This document contains no calculations or measurements, only machine-learned estimates of what each named method would give. Some random noise has been added.

Estimated separation energy per unit area (after relaxation, impurity kept on the side that minimizes the energy) for Cu(111) bonded to M′-fergusonite-type YTaO4(010) with a sheet density of 1.1e15 B atoms per cm² in between (remark: this method failed a lab check: a work of adhesion's change between two substrates) (surrogate r2SCAN+rVV10): 0.9 J/m².
If surrogate r2SCAN is used for Ta(110) on β-gallia-type Al2O3(100) with 7.7e14 Cl atoms per square centimetre trapped beneath the film (remark: not checked against measurements), the resulting relaxed interfacial work of separation is 0.0 J/m2.
For the work of separation (relaxed, with the impurity staying on whichever surface gives the lower energy) for an interface holding a sheet density of 1.2e15 Mg atoms per cm² between Cr(110) and ZrO2(111) (baddeleyite structure) (remark: not checked against measurements), the surrogate r2SCAN value is 1.2 J/m2.
For the interstitial trapping energy (energy before capture minus energy after, neutral charge states throughout) of one Cl atom in an interstitial position trapped by the vacancy-centred B2V cluster in Si, surrogate HSE06 yields about 4.9 eV.
For the defect-pair binding energy for the nearest-neighbour pair of a single N atom replacing O and As occupying one Al site in θ-Al2O3 (remark: all defects neutral), the surrogate HSE06 value is 5.1 eV.
The value we adopt for the surrogate r2SCAN segregation energy (minimum dopant energy over interface sites minus its energy within the semiconductor) of a single C atom replacing Ge located at the Ge(001)/Ag boundary (remark: an idealized interface) is about 0.46 eV.
For RuAl(110) deposited over H at 0.44 monolayer coverage on SrHfO3(001) (orthorhombic perovskite structure) (remark: this method failed a lab check: a work of adhesion's change between two substrates), surrogate r2SCAN+rVV10 gives the film-substrate work of separation (including relaxation, with the impurity remaining on the surface where it is more stable) as about 1.0 J/m2.
Estimated best-site segregation energy for the amorphous ZrO1.71N0.19/SiGe3(001) heterointerface hosting B on a host lattice site (remark: an idealized interface; a learned potential made the glass) (surrogate r2SCAN): -0.4 eV.
Applied to an interstitial Ni atom at the interface between Gd and Si(001) (remark: an idealized interface), surrogate r2SCAN gives the best-site segregation energy (interface minus semiconductor interior) as -2.1 eV.
When a single Cl interstitial in the interfacial region of La3Sn7/SiGe(001) (remark: an idealized interface) is treated with surrogate r2SCAN, the minimum segregation energy (interface minus semiconductor interior, at the most favourable site) is -4.1 eV.
Surrogate r2SCAN solute segregation energy (energy with the dopant at its preferred interface site less that with it in the semiconductor) for an interface between ZrVSi and SiGe(110) containing a single Zr interstitial (remark: an idealized interface): about -4.14 eV.
For a system consisting of In substituting for Si at an interface site in the TaN/Si(111) stack (remark: an idealized interface), the surrogate r2SCAN segregation energy per atom (most stable interface position minus a position inside the semiconductor) is about -1.39 eV.
Surrogate r2SCAN | the As-on-Si substitution at the Si(001) face beneath a layer of amorphous SiO1.22N0.52 (remark: an idealized interface; a learned potential made the glass) | minimum segregation energy (interface minus semiconductor interior, at the most favourable site) | about -0.31 eV
Here the segregation energy (dopant energy at the best interface site minus that inside the semiconductor) for substitutional Zn on the Si site at the interface between CuZn and Si(111) (remark: an idealized interface) is given by surrogate r2SCAN as -1.82 eV.
